Learned estimates of DFT results for known or invented materials (not first-principles results):

a cubic NdB6(111)/rhombohedral B(10-11) stack was studied in ML-r²SCAN+rVV10 with HSE06 band edges (remark: this method failed a lab check; 4f levels left out), where its Ec − EF at the interface equals 1.58 eV. a trigonal Sb2Te(0001)/rhombohedral SrCN2(01-12) stack was studied in ML-r²SCAN+rVV10 with HSE06 band edges (remark: this method failed a lab check), where its Ec − EF at the interface equals 3.34 eV. a WC-type MoP(10-10)/cubic BaO(100) stack, coincidence cell 2 was studied in ML-r²SCAN+rVV10 with HSE06 band edges (remark: this method failed a lab check), where its Ec − EF at the interface equals 2.56 eV. a fcc Pb(110)/rhombohedral LaCuO2(01-12) stack was studied in ML-r²SCAN+rVV10 with HSE06 band edges (remark: this method failed a lab check), where its Ec − EF at the interface equals 1.50 eV. a cubic ScAl3(111)/RbBrO3(11-20) [R3m] stack was studied in ML-r²SCAN+rVV10 with HSE06 band edges (remark: this method failed a lab check), where its Ec − EF at the interface equals 1.57 eV. Within ML-r²SCAN+rVV10 with HSE06 band edges, I4/mmm In(101) on Fm-3m GeTe(110) (remark: this method failed a lab check) is found to have an Ec − EF at the interface of 0.24 eV. Within ML-r²SCAN+rVV10 with HSE06 band edges, a hexagonal Ti(0001)/NaCl-type NaH(100) stack (remark: this method failed a lab check) is found to have an Ec − EF at the interface of 0.75 eV. a hexagonal Ti(0001)/tetragonal Ba2ZnN2(101) stack was studied in ML-r²SCAN+rVV10 with HSE06 band edges (remark: this method failed a lab check), where its Ec − EF at the interface equals 0.08 eV. P-31c Ti6O(0001) on F-43m InSb(110) was studied in ML-r²SCAN+rVV10 with HSE06 band edges (remark: this method failed a lab check), where its Ec − EF at the interface equals -0.31 eV. Within ML-r²SCAN+rVV10 with HSE06 band edges, Pm-3m TmIn3(110) on P21/c Ag2SiS3(001) (remark: this method failed a lab check; 4f levels left out) is found to have an Ec − EF at the interface of 0.63 eV. Within ML-r²SCAN+rVV10 with HSE06 band edges, a hexagonal WN(10-12)/rhombohedral Ca2AsI(10-14) stack (remark: this method failed a lab check) is found to have an Ec − EF at the interface of 0.66 eV. a β-MoTe2(001)/monoclinic Li3TaO4(001) stack was studied in ML-r²SCAN+rVV10 with HSE06 band edges (remark: this method failed a lab check), where its Ec − EF at the interface equals 3.42 eV. a hexagonal WC(11-20)/tetragonal Cu2HgSiTe4(110) stack was studied in ML-r²SCAN+rVV10 with HSE06 band edges (remark: this method failed a lab check), where its Ec − EF at the interface equals 0.39 eV. Within ML-r²SCAN+rVV10 with HSE06 band edges, a cubic LaRu2(111)/cubic GaSb(110) stack (remark: this method failed a lab check) is found to have an Ec − EF at the interface of 0.54 eV. a trigonal NiTe2(0001)/cubic BaO(100) stack was studied in ML-r²SCAN+rVV10 with HSE06 band edges (remark: this method failed a lab check), where its Ec − EF at the interface equals 2.36 eV. a L12 CuAu3(110)/rhombohedral RbErS2(10-14) stack, coincidence cell 3 was studied in ML-r²SCAN+rVV10 with HSE06 band edges (remark: this method failed a lab check; 4f levels left out), where its Ec − EF at the interface equals 1.01 eV. P42/mnm IrO2(101) on R-3c IrF3(10-11) was studied in ML-r²SCAN+rVV10 with HSE06 band edges (remark: this method failed a lab check), where its Ec − EF at the interface equals 2.09 eV. Within ML-r²SCAN+rVV10 with HSE06 band edges, Fd-3m TiW(111) [bcc (111)] on R-3m KDyS2(10-14) (remark: this method failed a lab check; 4f levels left out) is found to have an Ec − EF at the interface of 0.51 eV. Within ML-r²SCAN+rVV10 with HSE06 band edges, an orthorhombic NbB(010)/trigonal SnS2(0001) stack (remark: this method failed a lab check) is found to have an Ec − EF at the interface of 0.58 eV. Within ML-r²SCAN+rVV10 with HSE06 band edges, a cubic Nb3Pt(100)/monoclinic LuTaO4(11-1) stack (remark: this method failed a lab check) is found to have an Ec − EF at the interface of 1.31 eV. Within ML-r²SCAN+rVV10 with HSE06 band edges, an orthorhombic CrB(010)/cubic NaBr(100) stack (remark: this method failed a lab check) is found to have an Ec − EF at the interface of 1.05 eV. an orthorhombic CrB(010)/orthorhombic Sb2S3(100) stack, coincidence cell 2 was studied in ML-r²SCAN+rVV10 with HSE06 band edges (remark: this method failed a lab check), where its Ec − EF at the interface equals 0.82 eV. an orthorhombic AuSn4(010)/cubic SrO(100) stack was studied in ML-r²SCAN+rVV10 with HSE06 band edges (remark: this method failed a lab check), where its Ec − EF at the interface equals 2.07 eV. Within ML-r²SCAN+rVV10 with HSE06 band edges, Pmmn CuTe(001) on R-3m Sb2Te3(0001) (remark: this method failed a lab check) is found to have an Ec − EF at the interface of 0.12 eV.